- MoNaKS$_{4}$ in P$\bar{1}$, No. 2: ML-r²SCAN+rVV10 E$_{form}$ -1.0 eV/atom